- C in W at 500 K: ML-DFT-r2SCAN free energy of segregation to grain boundaries -2.85 eV
- Ca3MgZr2Ti2O12 in P42/n: ML-DFT-r2SCAN shear modulus 103 GPa
- W5Lu3 in I4/mcm, W migration by the vacancy mechanism, path: the easiest: ML-r2SCAN on a learned potential's paths migration barrier 2.19 eV
- Cr5Se2 in C2/c, (100) surface: ML-DFT-r2SCAN work function 4.08 eV
- GaAs(110) covered by ferroelectric orthorhombic HfO2(100): ML-r2SCAN+rVV10 (remark: this method failed a lab check) work of separation 0.78 J/m²
- Be-doped Ti at 550 K: ML-DFT-r2SCAN free energy of segregation to grain boundaries -0.39 eV
- tin niobium fluoride SnNbF6 in I4/mmm, No. 139: ML-DFT-HSE06 predicted band gap 2.42 eV
- TiGa2Sn2 in P4/mmm, (001) surface: ML-DFT-r2SCAN surface energy 0.51 J/m2
- Ra2CuTeO6 in C2/m, (203) surface: ML-r2SCAN+U surface energy 0.82 J/m2
- LuPdIn intermetallic in Imm2, No. 44: ML-DFT-r2SCAN plasma frequency 4.04 eV
- barium gold antimonide Ba8AuSb5 in I-4, No. 82: ML-DFT-r2SCAN static dielectric constant 20.6
- InAlAs2(001)/RhPb2 interface: ML-DFT-r2SCAN interface energy 0.60 J/m²
- Ni2SbSe3 in P21, No. 4: ML-DFT-r2SCAN shear modulus 44.8 GPa
- NiS(10-11)/AlInAs2(100) [zincblende (110)] interface, lattice match 4: ML-r2SCAN+rVV10 with HSE06 band edges (remark: this method failed a lab check) electron barrier 0.80 eV
- amorphous In56Ni32Si12 oxynitride with 40% N: ML-r2SCAN with HSE06's shift (remark: a learned potential made the glass; this method failed a lab check) predicted Tauc gap 2.23 eV
- lithium platinum sulfide Li2PtS3 in P-421m, No. 113, (101) surface plane: ML-RPBE adsorption energy of H by RPBE -0.17 eV
- InAs/In0.3125Al0.6875As on GaSb(001): ML-HSE06 + SOC (remark: this method failed a lab check) hole barrier from the first layer into the second 0.09 eV
- La4BBrI4 in C2/m, No. 12: ML-r2SCAN+rVV10 formation energy -1.44 eV/atom
- magnesium mercury arsenide Mg2HgAs2 in Ibca, No. 73: ML-HSEsol predicted band gap 0.80 eV
- lanthanum scandium phosphide LaScP2 in P21/m, No. 11, (11-2) surface plane: ML-r2SCAN+rVV10 work function 3.90 eV
- Cs4Li3MgSbTe3(31-2) slab in C2/m, No. 12: ML-r2SCAN+rVV10 surface energy 0.32 J/m2
- copper vanadium aluminum telluride Cu2VAlTe4 in I-42m, No. 121: ML-DFT-HSE06 predicted band gap 0.12 eV
- ReSi2 in I4/mmm, (110) surface: ML-RPBE adsorption energy of C by RPBE 2.32 eV
- SiO2(110) (I-42d)/YOF(0001) heterojunction, lattice match 3: ML-r2SCAN+rVV10 with HSE06 band edges valence offset (film less substrate) -1.41 eV